monoclinic Cu2TiS3 in P2_1/m, 300 K by ML-r²SCAN+rVV10 => phonon thermal conductivity of the isotopically pure crystal 2.91 W/mK
rhombohedral In3AsS3 in R3m by ML-r²SCAN+rVV10 => Tr(κL)/3 of the isotopically pure material at 300 K (BTE, r2SCAN functional) 2.57 W/mK
monoclinic Tl3UGe2Te6 in C2/m, 300 K by ML-r²SCAN+rVV10 => phonon thermal conductivity of the isotopically pure crystal 0.54 W/mK
orthorhombic In2Si31SnB16P20Os2 in Pmn2_1 by ML-r2SCAN meta-GGA => Tr(κL)/3 of the isotopically pure material at 300 K (BTE, r2SCAN functional) 15.9 W/mK
TmNbO4 in Pnna by ML-r2SCAN meta-GGA => Tr(κL)/3 of the isotopically pure material at 300 K (BTE, r2SCAN functional) 4.5 W/mK
tetragonal Mg2SeS in P4/mnc, temperature: 300 by ML-r2SCAN meta-GGA => Tr(κL)/3 of the isotopically pure material at 300 K (BTE, r2SCAN functional) 8.0 W/mK
tetragonal Al2Te2S in P4_1, 300 K by ML-r2SCAN meta-GGA => phonon thermal conductivity of the isotopically pure crystal 3.5 W/mK
GaAl7P8 in F-43m by ML-r²SCAN+rVV10 => Tr(κL)/3 of the isotopically pure material at 300 K (BTE, r2SCAN functional) 54 W/mK
MnSe2O5 in C2/c, at 300 K by ML-r²SCAN+U => phonon thermal conductivity of the isotopically pure crystal 1.81 W/mK
orthorhombic CaSn2O3 in Pnma, 300 K by ML-r2SCAN meta-GGA => phonon thermal conductivity of the isotopically pure crystal 5.4 W/mK
monoclinic Pb4HfSn2TeO13 in P2_1, temperature: 300 by ML-r2SCAN meta-GGA => Tr(κL)/3 of the isotopically pure material at 300 K (BTE, r2SCAN functional) 0.95 W/mK
tetragonal Ba2SeF2 in I4/mmm, 300 K by ML-r²SCAN+rVV10 => phonon thermal conductivity of the isotopically pure crystal 4.2 W/mK
rhombohedral MgAlAsSe in R3m, 300 K by ML-r²SCAN+rVV10 => phonon thermal conductivity of the isotopically pure crystal 33 W/mK
orthorhombic Au2O3 in Fdd2 by ML-r2SCAN meta-GGA => Tr(κL)/3 of the isotopically pure material at 300 K (BTE, r2SCAN functional) 37 W/mK
cubic MgW2O4 in Fd-3m, 300 K by ML-r²SCAN+U => phonon thermal conductivity of the isotopically pure crystal 22.6 W/mK
SrGaB3O7 in Ima2 by ML-r2SCAN meta-GGA => Tr(κL)/3 of the isotopically pure material at 300 K (BTE, r2SCAN functional) 5.4 W/mK
walstromite (BaCa2Si3O9) by ML-r2SCAN meta-GGA => Tr(κL)/3 of the isotopically pure material at 300 K (BTE, r2SCAN functional) 2.37 W/mK
cubic Ca4SnAs4 in P-43n, 300 K by ML-r2SCAN meta-GGA => phonon thermal conductivity of the isotopically pure crystal 1.57 W/mK
monoclinic Sr2AgPuO6 in C2/m, 300 K by ML-r²SCAN+U => phonon thermal conductivity of the isotopically pure crystal 1.90 W/mK
Cs2CuTaS4 in Fddd, at 300 K by ML-r²SCAN+rVV10 => phonon thermal conductivity of the isotopically pure crystal 0.89 W/mK
triclinic Ag2CoF4 in P1, 300 K by ML-r²SCAN+U => phonon thermal conductivity of the isotopically pure crystal 0.92 W/mK
monoclinic Ag2In2S3Se in C2, 300 K by ML-r²SCAN+rVV10 => phonon thermal conductivity of the isotopically pure crystal 0.55 W/mK
Sr2Fe3O3S2 in Pbam, at 300 K by ML-r2SCAN meta-GGA => phonon thermal conductivity of the isotopically pure crystal 2.15 W/mK
BaHgO2 in R-3m, at 300 K by ML-r2SCAN meta-GGA => phonon thermal conductivity of the isotopically pure crystal 7.1 W/mK
trigonal BaMg2O3 in P3_212, 300 K by ML-r2SCAN meta-GGA => phonon thermal conductivity of the isotopically pure crystal 5.5 W/mK
C18H17N3 in P-1, at 300 K by ML-r2SCAN meta-GGA => phonon thermal conductivity of the isotopically pure crystal 1.60 W/mK
orthorhombic YS2 in Pnma, 300 K by ML-r2SCAN meta-GGA => phonon thermal conductivity of the isotopically pure crystal 3.05 W/mK
Ba6Sn7S20 in C2/c by ML-r²SCAN+rVV10 => Tr(κL)/3 of the isotopically pure material at 300 K (BTE, r2SCAN functional) 0.70 W/mK
cubic HgCd3Se4 in P-43m, 300 K by ML-r²SCAN+rVV10 => phonon thermal conductivity of the isotopically pure crystal 1.17 W/mK
cubic Pr3Au3Sb4 in I-43d, 300 K by ML-r²SCAN+rVV10 => phonon thermal conductivity of the isotopically pure crystal 1.89 W/mK
orthorhombic Mg3ZnSe4 in Pmn2_1, temperature: 300 by ML-r²SCAN+rVV10 => Tr(κL)/3 of the isotopically pure material at 300 K (BTE, r2SCAN functional) 12.3 W/mK
trigonal KLi3S2 in P-3m1 by ML-r2SCAN meta-GGA => Tr(κL)/3 of the isotopically pure material at 300 K (BTE, r2SCAN functional) 3.7 W/mK